Machine-learning estimates, not calculations

We ran ML-estimated r2SCAN+rVV10 on Gd3GaO6(110) (Cmc21) covered by PdSi(011) (Pnma) (remark: this method failed a lab check: work of separation) and found that its work of separation is 1.47 J m⁻².
We ran ML-estimated r2SCAN+rVV10 on TaGe2(0001) (P6222) covered by ScB2(0001) (P6/mmm) and found that its work of separation is 4.06 J m⁻².
We ran ML-estimated r2SCAN+rVV10 on Ar(110) (Fm-3m) covered by MoP(10-11) (P-6m2) (remark: this method failed a lab check: work of separation) and found that its work of separation is 0.25 J m⁻².
When Mo2GaC(0001) (P63/mmc) covered by VRh3(110) (Pm-3m) is calculated with ML-estimated r2SCAN+rVV10, the work of separation is 5.22 J m⁻².
We ran ML-estimated r2SCAN+rVV10 on Pm-3m TbMg(110) on Fm-3m MgS(100) (remark: this method failed a lab check: work of separation) and found that its work of separation is 0.93 J m⁻².
We ran ML-estimated r2SCAN+rVV10 on Nb5Si3(100) (I4/mcm) covered by ScS(100) (Fm-3m) and found that its work of separation is 1.95 J m⁻².
When P213 RhSi(100) on P6222 CrSi2(10-10) is calculated with ML-estimated r2SCAN+rVV10 (remark: this method failed a lab check: work of separation), the work of separation is 3.1 J m⁻².
When Ag(100) (Fm-3m) covered by TaAs(103) (I41md) is calculated with ML-estimated r2SCAN+rVV10, the work of separation is 1.67 J m⁻².
We ran ML-estimated r2SCAN+rVV10 on Zn(0001)/N-ended ε-Fe2N-type Ta2N(0001) (remark: this method has passed no lab check, and failed one on pairs that react) and found that its work of separation is 1.05 J m⁻².
When BaZrO3(100) (Pm-3m) covered by Rb2HgO2(001) (I4/mmm) is calculated with ML-estimated r2SCAN+rVV10, the work of separation is 1.86 J m⁻².
When Im-3m Ta(110) on P3221 CaIr2P2(10-10) is calculated with ML-estimated r2SCAN+rVV10 (remark: this method failed a lab check: work of separation), the work of separation is 2.66 J m⁻².
We ran ML-estimated r2SCAN+rVV10 on TaO2(101) (P42/mnm) covered by TbZn(111) (Pm-3m) and found that its work of separation is 2.51 J m⁻².
When LaPd3(110) (Pm-3m) covered by Mg(0001) (P63/mmc) is calculated with ML-estimated r2SCAN+rVV10, the work of separation is 2.68 J m⁻².
We ran ML-estimated r2SCAN+rVV10 on Cmcm ZrGe2(001) on I-43m Pd16S7(110) and found that its work of separation is 2.92 J m⁻².
When Ta5N6(0001) (P63/mcm) covered by Fe4N(100) (Pm-3m) is calculated with ML-estimated r2SCAN+rVV10, the work of separation is 2.84 J m⁻².
We ran ML-estimated r2SCAN+rVV10 on PbTiO3(100) (Pm-3m) covered by NiB(010) (Cmcm) (remark: this method failed a lab check: work of separation) and found that its work of separation is 1.08 J m⁻².
We ran ML-estimated r2SCAN+rVV10 on CaAgP(10-10) (P-62m) covered by YB4(100) (P4/mbm) (remark: this method failed a lab check: work of separation) and found that its work of separation is 3.31 J m⁻².
When P63/mmc Nb4AlC3(0001) on P42/mnm SnO2(100) is calculated with ML-estimated r2SCAN+rVV10 (remark: this method failed a lab check: work of separation), the work of separation is 4.02 J m⁻².
We ran ML-estimated r2SCAN+rVV10 on TmAu(100) (Pm-3m) covered by ZrSi2(021) (Cmcm) and found that its work of separation is 2.97 J m⁻².
When BaMg2Sb2(0001) (P-3m1) covered by ZrS2(0001) (P-3m1) is calculated with ML-estimated r2SCAN+rVV10, the work of separation is 0.49 J m⁻².
When LiCl(100) (Fm-3m) covered by Ti5Te4(110) (I4/m) is calculated with ML-estimated r2SCAN+rVV10 (remark: this method failed a lab check: work of separation), the work of separation is 0.4 J m⁻².
When Ta2Ni(211) (I4/mcm) covered by Cs(110) (Im-3m) is calculated with ML-estimated r2SCAN+rVV10, the work of separation is 0.92 J m⁻².
When K2PdCl6(111) (Fm-3m) covered by Co2AlSi2(0001) (P-3m1) is calculated with ML-estimated r2SCAN+rVV10 (remark: this method failed a lab check: work of separation), the work of separation is 0.86 J m⁻².
We ran ML-estimated r2SCAN+rVV10 on TiSi2(001) (Fddd) covered by YbPd(111) (Pm-3m) and found that its work of separation is 3.13 J m⁻².
When BaSnF6(10-10) (R-3) covered by GaP(100) (F-43m) is calculated with ML-estimated r2SCAN+rVV10, the work of separation is 0.39 J m⁻².
We ran ML-estimated r2SCAN+rVV10 on BaSnF6(01-12) (R-3) covered by Ba2OTe(001) (P4/nmm) and found that its work of separation is 0.4 J m⁻².
When AgInTe2(110) (I-42d) covered by HoTl(110) (Pm-3m) is calculated with ML-estimated r2SCAN+rVV10 (remark: this method failed a lab check: work of separation), the work of separation is 1.36 J m⁻².
When PtGe2(110) (Pnnm) covered by W2C(010) (Pbcn) is calculated with ML-estimated r2SCAN+rVV10, the work of separation is 2.99 J m⁻².
We ran ML-estimated r2SCAN+rVV10 on Fddd Ag2SeO4(001) on C2/c Al2Ge2O7(11-1) and found that its work of separation is 1.07 J m⁻².
We ran ML-estimated r2SCAN+rVV10 on VRh3(110) (Pm-3m) covered by MnAl(201) (P4/mmm) and found that its work of separation is 4.82 J m⁻².
We ran ML-estimated r2SCAN+rVV10 on Ca3SiO(001) (Pnma) covered by LaTe(100) (Fm-3m) (remark: this method failed a lab check: work of separation) and found that its work of separation is 0.63 J m⁻².
When BaSrTi2O6(100) (I4mm) [perovskite (110)] covered by Co2AlSi2(01-11) (P-3m1) is calculated with ML-estimated r2SCAN+rVV10 (remark: this method failed a lab check: work of separation), the work of separation is 1.34 J m⁻².